Estimates, from a fitted model

# ML-estimated bulk modulus B [GPa]; ML-estimated linear thermal expansivity [10⁻⁶/K]; ML-estimated average atomic volume [Å³/atom]; ML-estimated Debye temperature [K]; ML-estimated enthalpy of formation from the elements [eV/atom]
orthorhombic BTa0.31W0.69 [No. 63] is 337, 5.8, 10.43, 550, -0.54
BaNiAsF is 64, 17.2, 19.76, 260, -2.0
HfFe2O5 is 182, 8.4, 11.35, 500, -2.5
La6Co4PtO14 is 139, 11.7, 13.28, 360, -2.7
CrSF6 is 16.0, 23.7, 13.57, 290, -2.2
Na2Ge6Zn2O15 is 80, 8.9, 12.63, 400, -2.0
Ga2Si2PbO8 is 74, 4.9, 13.83, 370, -2.5
Ca2Au is 36.7, 21.7, 29.9, 190, -0.60
Si2Te is 33.6, 11.7, 24.7, 250, -0.09
Mo1.2Ti2.8N3 is 273, 8.3, 10.50, 690, -1.4
PrBeGa3Se7 is 48.5, 10.1, 23.9, 240, -1.1
Ag2Sn2Se3 is 48.0, 19.9, 24.4, 170, -0.30
triclinic C7H13I2 [No. 2] is 8.6, 32.8, 11.84, 200, -0.03
Ca0.6Mg0.4F2 is 81, 14.0, 12.52, 490, -4.1
NdCO3F is 105, 14.9, 12.04, 430, -3.0
K1.9V2Cd0.1O7 is 29.9, 24.5, 16.33, 300, -2.3
NaCoICl3 is 16.3, 28.4, 27.4, 160, -1.2
Ca2FeClO6 is 75, 18.3, 13.47, 400, -1.9
N8O is 8.2, 30.9, 13.97, 190, 0.58
K2As2PtO8 [P21/c] is 44.3, 21.2, 15.21, 290, -1.5
EuGa6 is 55, 16.7, 20.7, 260, -0.36
PbEu(CO3)2 is 70, 16.5, 13.18, 310, -2.0
K2ZnP2WO10 is 49.8, 13.9, 14.43, 350, -2.4
CoGa4.85Ag0.15 is 92, 16.1, 16.10, 320, -0.20